Neural-network predictions for possibly hypothetical materials:

trigonal BeF₂(101̄0) covered by ferroelectric orthorhombic ZrO₂(110) | ML-r2SCAN+rVV10 with HSE06 band edges | valence band offset (ZrO₂ relative to BeF₂): 3.12 eV
fluorite CaF₂(110) covered by tetragonal ZnGa₂Te₄(100) | ML-r2SCAN+rVV10 with HSE06 band edges | valence band offset (ZnGa₂Te₄ relative to CaF₂): 3.09 eV
cubic GaAs(111)B covered by orthorhombic SrSi₆N₈(010) | ML-r2SCAN+rVV10 with HSE06 band edges | valence band offset (SrSi₆N₈ relative to GaAs): -1.43 eV
orthorhombic GeAsSe(001) covered by orthorhombic Ta₃N₅(001) | ML-r2SCAN+rVV10 with HSE06 band edges | valence band offset (Ta₃N₅ relative to GeAsSe): 0.99 eV
pyrochlore Ca₂Nb₂O₇(110) covered by TiO₂(112) (I4₁/amd) | ML-r2SCAN+rVV10 with HSE06 band edges | valence band offset (TiO₂ relative to Ca₂Nb₂O₇): -1.62 eV
trigonal Se(101̄0) covered by hexagonal GdInO₃(101̄0) | ML-r2SCAN+rVV10 with HSE06 band edges (remark: 4f levels left out) | valence band offset (GdInO₃ relative to Se): -1.47 eV
P-3m1 ZrS2(0001) on I-42d AgInSe2(101), fit 2 | ML-r2SCAN+rVV10 with HSE06 band edges | valence band offset (ZrS₂ relative to AgInSe₂): -0.85 eV
orthorhombic Ca₂SnO₄(010) covered by 4H-CdBr₂(0001) [4H polytype] | ML-r2SCAN+rVV10 with HSE06 band edges | valence band offset (CdBr₂ relative to Ca₂SnO₄): -1.36 eV
tetragonal MgF₂(100) covered by rhombohedral MgPSe₃(0001) | ML-r2SCAN+rVV10 with HSE06 band edges | valence band offset (MgPSe₃ relative to MgF₂): 4.92 eV
orthorhombic BaZnF₄(110) covered by cubic SiC₂N₄(110) | ML-r2SCAN+rVV10 with HSE06 band edges | valence band offset (SiC₂N₄ relative to BaZnF₄): 1.35 eV
tetragonal ZnF₂(101) covered by rhombohedral NaErS₂(0001) | ML-r2SCAN+rVV10 with HSE06 band edges (remark: 4f levels left out) | valence band offset (NaErS₂ relative to ZnF₂): 4.99 eV
rhombohedral GeSb₂Te₄(0001) covered by cubic InSb(110) | ML-r2SCAN+rVV10 with HSE06 band edges | valence band offset (InSb relative to GeSb₂Te₄): 0.16 eV
Pca21 Bi2MoO6(110) on Amm2 BaTiO3(100), fit 2 | ML-r2SCAN+rVV10 with HSE06 band edges | valence band offset (Bi₂MoO₆ relative to BaTiO₃): 0.23 eV
cubic PbS(100) covered by CaFe2O4-type SrY₂O₄(001) | ML-r2SCAN+rVV10 with HSE06 band edges | valence band offset (SrY₂O₄ relative to PbS): -2.46 eV
cubic C(111) covered by cubic YN(100), fit 3 | ML-r2SCAN+rVV10 with HSE06 band edges | valence band offset (YN relative to C): 0.83 eV
P-3m1 MgCl2(0001) on P4/nmm BaHfN2(001) | ML-r2SCAN+rVV10 with HSE06 band edges | valence band offset (MgCl₂ relative to BaHfN₂): -6.04 eV
antifluorite Na₂Te(110) covered by tetragonal BaS₃(101) | ML-r2SCAN+rVV10 with HSE06 band edges | valence band offset (BaS₃ relative to Na₂Te): -0.19 eV
cubic Si(111) covered by cubic Mg₂Sn(111) | ML-r2SCAN+rVV10 with HSE06 band edges | valence band offset (Mg₂Sn relative to Si): 0.49 eV
P4/nmm BiOI(001) on P-3m1 CaCd2Sb2(0001) | ML-r2SCAN+rVV10 with HSE06 band edges | valence band offset (BiOI relative to CaCd₂Sb₂): -2.84 eV
zircon-type CaCrO₄(110) covered by cubic C(100) | ML-r2SCAN+rVV10 with HSE06 band edges | valence band offset (C relative to CaCrO₄): 2.10 eV
rhombohedral GaBO₃(101̄4) covered by tetragonal HgCdTe₂(100) [zincblende (110)] | ML-r2SCAN+rVV10 with HSE06 band edges | valence band offset (HgCdTe₂ relative to GaBO₃): 3.83 eV
cubic SrSe(100) covered by tetragonal BaCu₂O₂(001) | ML-r2SCAN+rVV10 with HSE06 band edges | valence band offset (BaCu₂O₂ relative to SrSe): 0.00 eV
orthorhombic BaBr₂(001) covered by rhombohedral BaTiF₆(112̄0) | ML-r2SCAN+rVV10 with HSE06 band edges | valence band offset (BaTiF₆ relative to BaBr₂): -3.93 eV
rhombohedral CrCl₃(0001) covered by cubic AgBr(100) | ML-r2SCAN+rVV10 with HSE06 band edges | valence band offset (AgBr relative to CrCl₃): 2.53 eV
tetragonal ZrO₂(101) covered by pyrite-type PtAs₂(100), fit 2 | ML-r2SCAN+rVV10 with HSE06 band edges | valence band offset (PtAs₂ relative to ZrO₂): 3.35 eV
tetragonal Sr₄As₂O(001) covered by hexagonal BN(0001) | ML-r2SCAN+rVV10 with HSE06 band edges | valence band offset (BN relative to Sr₄As₂O): -3.34 eV
cubic Ge(100) covered by rhombohedral RbLuO₂(0001) | ML-r2SCAN+rVV10 with HSE06 band edges | valence band offset (RbLuO₂ relative to Ge): -0.88 eV
tetragonal CdSnP₂(100) covered by cubic InAs(110), fit 3 | ML-r2SCAN+rVV10 with HSE06 band edges | valence band offset (InAs relative to CdSnP₂): 0.27 eV
Cc Cu2SiS3(010) on Fm-3m PbS(110) | ML-r2SCAN+rVV10 with HSE06 band edges | valence band offset (Cu₂SiS₃ relative to PbS): -0.21 eV
F-43m GaN(110) on Amm2 BaTiO3(100), fit 4 | ML-r2SCAN+rVV10 with HSE06 band edges | valence band offset (GaN relative to BaTiO₃): 1.24 eV
R-3m KYS2(10-14) on Fm-3m NaI(110), fit 3 | ML-r2SCAN+rVV10 with HSE06 band edges | valence band offset (KYS₂ relative to NaI): 0.37 eV
hexagonal CdSe(112̄0) covered by cubic RbI(100) | ML-r2SCAN+rVV10 with HSE06 band edges | valence band offset (RbI relative to CdSe): -0.80 eV